{"formula": "InP/Al₀.₅₆₂₅Ga₀.₄₃₇₅As interface (substrate: In₀.₄₉Ga₀.₅₁As(110))", "xc": "ML-HSE06 + spin-orbit coupling", "remark": "this method failed a lab check", "band offset VBM(InP) − VBM(Al₀.₅₆₂₅Ga₀.₄₃₇₅As) [eV]": -0.2}
{"formula": "ZnMnSi₂O₆", "sg": "Pm, no. 6", "xc": "ML-r2SCAN+U", "hole mass [m₀]": 14}
{"formula": "Fr₃BiF₇", "sg": "Cm, no. 8", "xc": "ML-r²SCAN", "ΔE_f [eV/atom]": -2.6}
{"formula": "amorphous Sn54Ge32Ga14 oxide", "xc": "ML-r2SCAN+rVV10", "remark": "a learned potential made the glass", "Young's modulus E [GPa]": 106}
{"formula": "IrPuCl6", "sg": "P-6", "xc": "ML-r2SCAN+U", "predicted band gap E_g [eV]": 0.9}
{"formula": "Ba6Zn3Pb3Cu6Pt6Sb2Se32", "sg": "R3", "xc": "ML-HSE", "ΔE_f [eV/atom]": -0.8}
{"formula": "Ba₂Sr₂Ca₁₃Sc₆Si₉", "sg": "P3m1, no. 156", "xc": "ML-r2SCAN, quasi-harmonic to first order", "average linear CTE at 300 K (r2SCAN) [ppm/°C]": 14}
{"formula": "CaCu2O4", "sg": "I41/a", "case": "C on O's site", "xc": "ML-r2SCAN with HSE06 band edges", "remark": "further charges may be stable", "(0/-1) level relative to the valence band maximum [eV]": 2.1}
{"formula": "Bi₂TeSe₂ (011̄8) surface", "sg": "R3̄m, no. 166", "case": "from the bulk band edges", "xc": "ML-r2SCAN+rVV10", "valence band maximum below the vacuum level [eV]": 5.3}
{"formula": "Ag", "case": "Ag vacancy (V_Ag) diffusion, path: the easiest", "xc": "ML-r2SCAN on a learned potential's paths", "E_m [eV]": 0.5}
{"formula": "Fm-3m Cu(111) on I41/amd YVO4(100)", "xc": "ML-r2SCAN+rVV10 with HSE06 band edges", "remark": "this method failed a lab check", "Schottky barrier Φ_n [eV]": 0.4}
{"formula": "crystalline MoNb/HfO₂ stack", "xc": "ML-r²SCAN", "remark": "a learned potential made the glass; this method failed a lab check", "EWF [eV]": 3.9}
{"formula": "Si₄Ag₁₄Te₆Se₃S₆", "sg": "P4/mmm, no. 123", "xc": "ML-r2SCAN and r2SCAN+rVV10", "static k value": 12}
{"formula": "β-Al₁.₅Ga₀.₅O₃/β-Al₁.₂₅Ga₀.₇₅O₃ interface (substrate: β-Ga₂O₃(001))", "xc": "an ML model of a dielectric-dependent hybrid + spin-orbit coupling", "remark": "this method failed a lab check", "band offset VBM(β-Al₁.₅Ga₀.₅O₃) − VBM(β-Al₁.₂₅Ga₀.₇₅O₃) [eV]": -0.1}
{"formula": "CaRh₄In₂Sn", "sg": "R3̄m, no. 166", "xc": "ML-r²SCAN", "plasma frequency [eV]": 3.8}
{"formula": "Pd₁₁Ti₆ (102) surface", "sg": "P4̄m2, no. 115", "xc": "ML-GGA-PBEsol", "surface energy σ [J m-2]": 2.0}
{"formula": "amorphous Si86La7Al4Mg3 oxide", "xc": "ML-HSE", "remark": "a learned potential made the glass", "predicted energy gap including band tails [eV]": 5.9}
{"formula": "In₆Se₇ (101̄) surface", "sg": "P2₁/m, no. 11", "xc": "ML-r2SCAN+rVV10", "surface energy σ [J m-2]": 0.4}
{"formula": "Y₂In₃WO₁₀", "sg": "Pban, no. 50", "xc": "ML-HSE", "predicted band gap E_g [eV]": 1.2}
{"formula": "Tl₃Cr₃CoP₇O₂₅", "sg": "I4/mmm, no. 139", "case": "temperature: 300 K", "xc": "ML-r2SCAN+U", "lattice contribution to thermal conductivity in the isotopically pure limit [W m-1 K-1]": 1.2}
{"formula": "ZnTa₂(As₂O₇)₃", "sg": "P2₁/c, no. 14", "xc": "ML-r²SCAN", "hole mass [m₀]": 10}
{"formula": "Nb₂NiRuSn₂", "sg": "I4̄2d, no. 122", "case": "V_Ru defect, at the chemical potential limit most favorable to the defect", "xc": "ML-r2SCAN with HSE06 band edges", "remark": "further charges may be stable", "defect formation enthalpy with the Fermi energy at midgap [eV]": 1.5}
{"formula": "F4̄3m GaN (100) covered by Fm3̄m Rb₂S (111)", "xc": "ML-r2SCAN+rVV10", "remark": "this method failed a lab check", "separation work [J m-2]": 1.1}
{"formula": "CaZn₂(AsO₄)₂", "sg": "R3, no. 146", "case": "temperature: 300 K", "xc": "ML-r²SCAN", "lattice contribution to thermal conductivity in the isotopically pure limit [W m-1 K-1]": 1.4}
{"formula": "bilayer BiSeO4(OH)", "xc": "ML-r2SCAN+rVV10", "remark": "this method failed a lab check", "interfacial work of separation [J m-2]": 0.37}
{"formula": "Sr2CuTi2O7", "sg": "P-421m", "case": "at 300 K", "xc": "ML-r2SCAN+U", "lattice contribution to thermal conductivity in the isotopically pure limit [W m-1 K-1]": 1.6}
{"formula": "amorphous B₀.₄₇Ge₀.₃Ta₀.₂₃O₁.₈₈", "xc": "ML-r2SCAN+rVV10", "remark": "a learned potential made the glass", "density ρ [g/cm^3]": 4.1}
{"formula": "amorphous As32Ge16Te21Se31", "xc": "ML-r2SCAN+rVV10", "remark": "a learned potential made the glass", "density ρ [g/cm^3]": 4.7}
{"formula": "Sr₉Mg₆Fe₁₀Cl₁₀O₂₅", "sg": "R3m, no. 160", "xc": "ML-HSE", "optical permittivity ε_opt": 3.6}
{"formula": "BaS3", "sg": "P-421m", "case": "F on S's site", "xc": "ML-r2SCAN+rVV10 with HSE06 band edges", "remark": "further charges may be stable", "(0/-1) level relative to the valence band maximum [eV]": 0.8}
{"formula": "amorphous As₅₇Ge₁₇Te₂₆", "xc": "ML-r2SCAN+rVV10", "remark": "a learned potential made the glass", "density ρ [g/cm^3]": 5.1}
{"formula": "I4/mcm RbN₃ (001) grown on I4₁/amd Mg₂NF (001), fit 2", "xc": "ML-r2SCAN+rVV10 with HSE06 band edges", "band offset VBM(RbN₃) − VBM(Mg₂NF) [eV]": -2.0}